Estimates from a network trained on simulations for materials that may not exist (not simulated directly):

ReSi on F-terminated diamond(111); ML-r²SCAN with HSE06 band edges (remark: this method failed a lab check); n-type Schottky barrier height 1.00 eV
Rb3Ga2H9 (space group F-43m); ML-r²SCAN; enthalpy of formation -0.24 eV/atom
LaSi on InAs(110); ML-r²SCAN; interface energy E_int -0.80 J/m²
SrHfO3/CaTi0.5Hf0.5O3 heterojunction, (001) orientation, at the in-plane lattice constant of SrTiO3; an ML model of a dielectric-dependent hybrid + SOC (remark: this method failed a lab check); ΔE_c (CaHf0.5Ti0.5O3 relative to SrHfO3) -1.24 eV
glassy S71Si9Te20; ML-r²SCAN+D3 (remark: a learned potential made the glass); per-atom formation energy -0.11 eV/atom
Ca4Cd3HgZr8O24 (space group P-1), (100) surface; an ML model of the study of adsorption in HSE06+D4 (starting from r²SCAN's structures); E_ads(F) from HSE06+D4 1.29 eV
Ca4Mg2B3C9O15N9 (space group R3); ML-r²SCAN; high-frequency dielectric constant ε_∞ (r2SCAN) 2.97
CsRbTe3 (space group P2/c), temperature: 300; ML-r²SCAN+rVV10; average lattice thermal conductivity κ_L at 300 K without isotope scattering (Boltzmann transport equation, r2SCAN) 0.34 W m-1 K-1
Fe2CrO6 (space group Pnnm); ML-HSE06; optical permittivity ε_opt 7.41
K2Ga7Te (space group R-3m); ML-r²SCAN+rVV10; B_0 32.6 GPa
Pd(111) on Al-ended Ti2AlN(0001) (211 MAX structure); ML-r²SCAN+rVV10 (remark: this method failed a lab check); W_sep 4.72 J/m²
Rb2ZnSi (space group Cmcm); ML-HSE06; predicted band gap E_g 0.86 eV
BiPd3Ge2 (space group P6/mmm); ML-PBEsol; B_0 129 GPa
Ti14In7FeNi4Pt17 (space group P3m1); ML-r²SCAN; plasma frequency 1.89 eV
Si5Sn3 (space group Cmcm), (131) surface; ML-r²SCAN; work function Φ 4.52 eV
CaInGaS4 (space group Cmcm); ML-r²SCAN; effective mass of electrons 0.28 m₀
RbPbPO4 (space group P21/m); ML-r²SCAN; effective mass of holes 3.9 m₀
NaBeAs (space group P4/nmm); ML-r²SCAN; effective mass of electrons 0.46 m₀
ZrHg3CaZn4Sn3O16 (1-10) (space group P1); ML-r²SCAN; surface energy γ 1.01 J/m²
BaAu3Ga (space group P4/nmm); ML-r²SCAN; modulus of rigidity 19.0 GPa
Al2Hf3Ba (space group P4mm); ML-r²SCAN; plasma frequency 3.00 eV
La3Y3CuTe2Pd2 (space group Pm); ML-r²SCAN; predicted band gap E_g 0.00 eV
glassy As19Mg13Se14Te54; ML-r²SCAN+D3 (remark: a learned potential made the glass); per-atom formation energy -0.13 eV/atom
amorphous C63Mg16La14Cu7 oxynitride with 18% N; ML-r²SCAN+rVV10 (remark: a learned potential made the glass); energy of formation ΔE_f -2.21 eV/atom